Surrogate-model predictions

Formula, Theory, Remark, Interfacial work of separation [J m-2]
Mo (110) on top of Si3N4 (10−10) (α-silicon nitride type), estimated r2SCAN+rVV10, this method failed its lab check, 3.26
hexagonal ZnO (10-10) deposited on orthorhombic BiGaO3 (010), estimated r2SCAN+rVV10, -, 0.68